Q: What does ML-r2SCAN give for amorphous Ta94La6 oxide (remark: a learned potential made the glass)?
A: The static relative permittivity is 19.4.